crystal; theory; remark; result
bilayer HfNBr; ML-r²SCAN+rVV10; this method failed a lab check; work of separation 0.254 J/m²
LaB6(111) on top of NaCl(100); ML-r²SCAN+rVV10; this method failed a lab check; work of separation 0.35 J/m²
amorphous Sn51Ge30W19 oxide; ML-DFT (r2SCAN); a learned potential made the glass; static dielectric constant 11.4
junction between AlAs1−xSbx (x = 0.1875) and Sn1−xGex (x = 0.21875), coherently strained to (110)-oriented Si0.25Ge0.75; ML-HSE06 + SOC; this method failed a lab check; hole barrier from the first layer into the second -1.38 eV